Surrogate-model predictions

Calculations on a Zr_Be substitution beside S replacing an O atom in wurtzite BeO with ML-HSE06 (remark: shallow levels aren't counted) yield a ε(-2/-4) above the valence band maximum of 9.3 eV.
With ML-estimated HSE06, we obtain for a vacancy of Ga next to a vacancy of Ga in zinc-blende GaP (remark: shallow levels aren't counted) a -5/-6 level relative to the VBM of 2.22 eV.
With surrogate HSE06, we obtain for a complex of S at a site normally held by C and a single Au atom replacing C at nearest-neighbour separation in diamond (remark: shallow levels aren't counted) a transition level above valence band (-1/-2) of 4.83 eV.
Calculations on Se on O's site next to a vacancy of Ga in β-Ga2O3 with estimated HSE06 (remark: shallow levels aren't counted) yield a transition level above valence band (+5/+4) of 1.09 eV.
With ML-estimated HSE06, we obtain for a nearest-neighbor pair of a chlorine interstitial and carbon at a silicon site in 3C-SiC (remark: shallow levels aren't counted) a ε(+1/0) − E_V of 2.13 eV.
Calculations on a Cu_Zr substitution beside a Cl_O substitution in monoclinic ZrO2 (P21/c) with ML-estimated HSE06 (remark: shallow levels aren't counted) yield a transition level above valence band (+1/0) of 0.81 eV.
Calculations on the nearest-neighbour configuration of the Ag-on-Al substitution and Na at a site normally held by La in rhombohedral LaAlO3 with ML-predicted HSE06 (remark: shallow levels aren't counted) yield a ε(+2/+1) referenced to the valence band edge of 0.03 eV.
Calculations on a complex of a Mg_Si substitution and a Cu interstitial in sinoite (Si2N2O) with ML-HSE06 (remark: shallow levels aren't counted) yield a 0/-1 level, VBM-referenced of 1.95 eV.
With estimated HSE06 hybrid DFT, we obtain for vanadium (V, which isn't a vacancy) on Si's site next to a vacancy of Si in diamond cubic Si (Fd-3m) (remark: shallow levels aren't counted) a transition level above valence band (+1/0) of 0.07 eV.
With ML-estimated HSE06, we obtain for fluorine on the oxygen site paired with a Cl_i interstitial in rutile TiO2 (P42/mnm) (remark: shallow levels aren't counted) a ε(0/-1) above the valence band maximum of 3.16 eV.
With ML-HSE06, we obtain for a complex of substitutional Be on the Ga sublattice and Te in place of one N atom in wurtzite GaN (remark: shallow levels aren't counted) a position of the +2/+1 level above the VBM of 0.41 eV.
Calculations on the first-neighbour pair formed by the Cd-on-Ga substitution and Mg substituting for Ga in zinc-blende GaAs with ML-HSE06 (remark: shallow levels aren't counted) yield a transition level above valence band (-1/-2) of 0.29 eV.
With ML-HSE06, we obtain for substitutional Na on the Hf sublattice beside C in place of one O atom in monoclinic HfO2 (remark: shallow levels aren't counted) a thermodynamic 0/-1 level above the valence band of 3.71 eV.
Calculations on Sb at a site normally held by Zr with La occupying one Hf site as its nearest neighbour in HfZrO4 (Pc) (an ordered alloy) with ML-HSE06 (remark: shallow levels aren't counted) yield a location of ε(+2/+1) above the valence band edge of 0.47 eV.
Calculations on Ti occupying one Mg site and one Ti atom in place of a host Mg atom side by side in rock-salt MgO with ML-predicted HSE06 (remark: shallow levels aren't counted) yield a E(+2/+1) − E_VBM of 4.3 eV.
With ML-estimated HSE06, we obtain for a nearest-neighbor pair of a Zn atom occupying a Ge site and Mg on the Ge site in quartz-type GeO2 (remark: shallow levels aren't counted) a transition level for -2/-3 relative to the VBM of 4.27 eV.